{"formula": "RuOsNpLu2Tm", "sg": "C222", "case": "(001) facet", "xc": "ML-r2SCAN meta-GGA", "specific surface energy [J/m2]": 1.47}
{"formula": "PuMgCsTe3", "sg": "Cmcm", "xc": "ML-r2SCAN meta-GGA", "Tr(κL)/3 of the isotopically pure material at 300 K (BTE, r2SCAN functional) [W/m-K]": 1.01}
{"formula": "SrS2H2", "sg": "P-3m1", "case": "interstitial Sr diffusion, ion charge: 2, path: the easiest", "xc": "ML-r²SCAN on a learned potential's paths", "migration energy ΔEm [eV]": 0.92}
{"formula": "OsRe4C", "sg": "Pmm2", "xc": "ML-r²SCAN, quasi-harmonic to first order", "r2SCAN-calculated average linear thermal expansivity at T = 300 K [ppm/°C]": 4.7}
{"formula": "CsLi3Se2", "sg": "C2/m", "xc": "ML-HSE06 hybrid DFT", "predicted bandgap [eV]": 3.53}
{"formula": "amorphous Se46Zn30Ga24 oxide", "xc": "ML-r²SCAN+rVV10", "remark": "a learned potential made the glass", "volumetric mass density [g/cm3]": 4.63}
{"formula": "Ti2Y3", "sg": "Imm2", "xc": "ML-r2SCAN meta-GGA", "predicted bandgap [eV]": 0.00}
{"formula": "Hf/amorphous HfSiO4 stack", "xc": "ML-r2SCAN meta-GGA", "remark": "a learned potential made the glass", "unrelaxed interfacial separation energy per unit area [J/m2]": 2.96}
{"formula": "Ni2ScSi", "sg": "Cmcm", "case": "(110) facet", "xc": "ML-r2SCAN meta-GGA", "specific surface energy [J/m2]": 1.97}
{"formula": "Rh3GaO6", "sg": "Cmmm", "xc": "ML-r2SCAN meta-GGA", "compression modulus [GPa]": 239}
{"formula": "Nb3In2S6", "sg": "R32", "xc": "ML-r²SCAN+rVV10", "predicted bandgap [eV]": 0.00}
{"formula": "Zr solute in Ag at 600 K", "xc": "ML-r2SCAN meta-GGA", "free energy of solute segregation to grain boundaries [eV]": -0.14}
{"formula": "Rh2O3", "sg": "Fdd2", "case": "vanadium dopant on a Rh site", "xc": "ML-r²SCAN with HSE06 band edges", "remark": "further charges may be stable", "(1+/0) defect level above the top of the valence band [eV]": 1.16}
{"formula": "IrCa2C2", "sg": "P-3m1", "xc": "ML-r2SCAN meta-GGA", "rigidity modulus [GPa]": 30.4}
{"formula": "amorphous Si21Zn20S23Se36", "xc": "ML-r²SCAN+rVV10", "remark": "a learned potential made the glass", "formation energy E_f [eV atom⁻¹]": -0.54}
{"formula": "FeSeS3Cl", "sg": "P2_1/c", "xc": "ML-r²SCAN+U", "electron effective mass [m_e]": 6.5}
{"formula": "1L BiOI/Ga(010)", "xc": "ML-r²SCAN+rVV10", "unrelaxed separation energy per unit area [J/m2]": 0.26}
{"formula": "CaGe2O5(010) on top of hexagonal MoTe2(0001)", "xc": "ML-r²SCAN+rVV10 with HSE06 band edges", "valence band offset of CaGe2O5 with respect to MoTe2 [eV]": -3.22}
{"formula": "InYS3", "sg": "R-3", "xc": "ML-r2SCAN meta-GGA", "electronic dielectric constant": 6.65}
{"formula": "amorphous 33.3Al2O3·45SiO2·21.7Y2O3", "xc": "ML-r²SCAN+rVV10", "remark": "a learned potential made the glass", "formation energy E_f [eV atom⁻¹]": -3.33}
{"formula": "GaY2SbO7", "sg": "Pm", "xc": "ML-r2SCAN meta-GGA", "compression modulus [GPa]": 173}
{"formula": "WPd8", "sg": "P-43m", "case": "(211) facet", "xc": "ML-r2SCAN meta-GGA", "specific surface energy [J/m2]": 1.82}
{"formula": "Ge3Sc2Ga2", "sg": "I4/mmm", "xc": "ML-r2SCAN meta-GGA", "predicted bandgap [eV]": 0.00}
{"formula": "WZnBa2O6", "sg": "Pnma", "xc": "ML-r2SCAN meta-GGA", "electron effective mass [m_e]": 1.88}
{"formula": "PtSi15O32", "sg": "C2", "xc": "ML-r²SCANh", "predicted bandgap [eV]": 3.31}
{"formula": "Re solute in Mo at 550 K", "xc": "ML-r2SCAN meta-GGA", "free energy of solute segregation to grain boundaries [eV]": -0.32}
{"formula": "interface between Ru(0001) and YAlO3(100) (orthorhombic perovskite type)", "xc": "ML-r²SCAN+rVV10 with HSE06 band edges", "n-type barrier height [eV]": 3.41}
{"formula": "Ni16Ga3Ca6Ge9", "sg": "P-4m2", "xc": "ML-r²SCAN, quasi-harmonic to first order", "r2SCAN-calculated average linear thermal expansivity at T = 300 K [ppm/°C]": 13.9}
{"formula": "ordered BaMg0.5Zn2.5", "sg": "Cmcm", "case": "neutral Mg vacancy (V_Mg), Mg-rich conditions", "xc": "ML-r2SCAN meta-GGA", "E_form [eV]": 0.67}
{"formula": "fcc Pt", "case": "single zirconium impurity atom", "xc": "ML-r2SCAN meta-GGA", "heat of solution ΔH_sol from the pure element [eV]": -4.37}
{"formula": "Au2SrGeS4", "sg": "Cmm2", "xc": "ML-HSE06 with spin-orbit coupling where it matters, over all directions", "electron effective mass [m_e]": 0.37}
{"formula": "Fe4Ni5", "sg": "I4/mmm", "case": "(110) surface", "xc": "ML-r2SCAN meta-GGA", "work function Φ [eV]": 4.55}